Surrogate-model predictions

{"compound": "body-centered cubic Na(100)/cubic CaS(100)", "method": "estimated r²SCAN+rVV10", "remark": "this method failed a lab check: work of separation", "work of interfacial separation [J m-2]": 0.44}
{"compound": "orthorhombic YGe3(010)/trigonal Ta2C(01-11)", "method": "estimated r²SCAN+rVV10", "work of interfacial separation [J m-2]": 3.17}
{"compound": "P21/c Pd7Se2(10-1) on P-3m1 La2O3(01-11)", "method": "estimated r²SCAN+rVV10", "remark": "this method failed a lab check: work of separation", "work of interfacial separation [J m-2]": 1.08}
{"compound": "tetragonal Ir3Si(001)/hexagonal Mg(0001)", "method": "estimated r²SCAN+rVV10", "work of interfacial separation [J m-2]": 3.99}
{"compound": "monoclinic Cu6Sn5(001)/rhombohedral KPrO2(10-14)", "method": "estimated r²SCAN+rVV10", "remark": "this method failed a lab check: work of separation", "work of interfacial separation [J m-2]": 0.8}
{"compound": "I4/mcm W2B(101) on Fm-3m AgCl(100)", "method": "estimated r²SCAN+rVV10", "remark": "this method failed a lab check: work of separation", "work of interfacial separation [J m-2]": 1.75}
{"compound": "cubic LaMg2(110)/chalcopyrite-type ZnSnSb2(110)", "method": "estimated r²SCAN+rVV10", "remark": "this method failed a lab check: work of separation", "work of interfacial separation [J m-2]": 1.94}
{"compound": "Fm-3m CdF2(111) on I4/mmm K2MgH4(001)", "method": "estimated r²SCAN+rVV10", "work of interfacial separation [J m-2]": 0.5}
{"compound": "orthorhombic InPO4(010)/rhombohedral RbHoSe2(10-11)", "method": "estimated r²SCAN+rVV10", "work of interfacial separation [J m-2]": 0.59}
{"compound": "tetragonal TiAl(110)/cubic TbHg(100)", "method": "estimated r²SCAN+rVV10", "work of interfacial separation [J m-2]": 2.61}
{"compound": "orthorhombic Cr3C2(001)/orthorhombic Cu3Sn(021)", "method": "estimated r²SCAN+rVV10", "work of interfacial separation [J m-2]": 3.15}
{"compound": "I41/amd YVO4(100) on P42/mnm ZnF2(100)", "method": "estimated r²SCAN+rVV10", "work of interfacial separation [J m-2]": 0.73}
{"compound": "tetragonal Ir3Si(110)/cubic Cu3TaS4(100)", "method": "estimated r²SCAN+rVV10", "remark": "this method failed a lab check: work of separation", "work of interfacial separation [J m-2]": 2.09}
{"compound": "P63/mmc Lu(0001) on Pm-3m NdB6(111)", "method": "estimated r²SCAN+rVV10", "work of interfacial separation [J m-2]": 2.86}
{"compound": "orthorhombic Cu3Ge(001)/orthorhombic Sr2Si(001)", "method": "estimated r²SCAN+rVV10", "remark": "this method failed a lab check: work of separation", "work of interfacial separation [J m-2]": 1.85}
{"compound": "cubic YPd3(100)/NaCl-type ThP(100)", "method": "estimated r²SCAN+rVV10", "work of interfacial separation [J m-2]": 3.06}
{"compound": "cubic Pd3Sn(110)/tetragonal GeO2(110)", "method": "estimated r²SCAN+rVV10", "remark": "this method failed a lab check: work of separation", "work of interfacial separation [J m-2]": 1.26}
{"compound": "CaMoO4(112) (scheelite structure) covered by Hf(0001)", "method": "estimated r²SCAN+rVV10", "remark": "this method failed a lab check: a work of adhesion's change between two substrates", "work of separation (WoS) [J m-2]": 2.97}
{"compound": "C2/m TaSb2(20-1) on Pnma P2O5(100)", "method": "estimated r²SCAN+rVV10", "remark": "this method failed a lab check: work of separation", "work of interfacial separation [J m-2]": 0.14}
{"compound": "TaN(10-10) [P-62m]/cubic Ca(100)", "method": "estimated r²SCAN+rVV10", "work of interfacial separation [J m-2]": 2.73}
{"compound": "1T-PtTe2(0001)/fluorite-type PtIn2(111)", "method": "estimated r²SCAN+rVV10", "work of interfacial separation [J m-2]": 0.73}
{"compound": "Fm-3m YH2(111) on I-42d CuAlS2(101)", "method": "estimated r²SCAN+rVV10", "remark": "this method failed a lab check: work of separation", "work of interfacial separation [J m-2]": 1.19}
{"compound": "monoclinic TiS3(001)/SiO2(100) [P41212]", "method": "estimated r²SCAN+rVV10", "work of interfacial separation [J m-2]": 0.79}
{"compound": "orthorhombic CaH2(001)/hexagonal InN(10-10)", "method": "estimated r²SCAN+rVV10", "work of interfacial separation [J m-2]": 1.92}
{"compound": "P-6m2 MoC(10-10) on Im-3m Nb(110)", "method": "estimated r²SCAN+rVV10", "work of interfacial separation [J m-2]": 6.46}
{"compound": "hexagonal La(0001)/rhombohedral MgAl2Se4(0001)", "method": "estimated r²SCAN+rVV10", "remark": "this method failed a lab check: work of separation", "work of interfacial separation [J m-2]": 0.82}
{"compound": "Nb2C(01−12) (anti-CdI2 structure) covered by Os(0001)", "method": "estimated r²SCAN+rVV10", "remark": "this method has passed no lab check, and failed one on pairs that react", "work of separation (WoS) [J m-2]": 4.27}
{"compound": "cubic InAs(110)/cubic InP(100)", "method": "estimated r²SCAN+rVV10", "work of interfacial separation [J m-2]": 0.88}
{"compound": "cubic Laves phase LuIr2(100)/pyrochlore Bi2Ir2O7(111)", "method": "estimated r²SCAN+rVV10", "work of interfacial separation [J m-2]": 2.95}
{"compound": "CuAu-I-type MnPt(101)/cubic V3Si(100)", "method": "estimated r²SCAN+rVV10", "work of interfacial separation [J m-2]": 4}
{"compound": "Cmcm HfTe5(010) on P-6m2 TaN(10-11)", "method": "estimated r²SCAN+rVV10", "work of interfacial separation [J m-2]": 2.1}
{"compound": "monoclinic InTaO4(110)/cubic antiperovskite Sr3BiN(110)", "method": "estimated r²SCAN+rVV10", "work of interfacial separation [J m-2]": 1.87}